Learned estimates of DFT results for known or invented materials.

At the ML-r2SCAN level, an amorphous SiO2/HfO2 gate stack with 75% Y–25% B oxide dipole layer (remark: a learned potential made the glass; this method failed a lab check; the HfO2 is largely crystalline) shows a threshold shift of -0.31 V.

At the ML-r²SCAN with HSE06 band edges level, chlorine at the oxygen position (Cl_O) in Sr3MgNb2O9 [P-3m1] (remark: further charges may be stable) shows a transition level above valence band (0/-1) of 4.1 eV.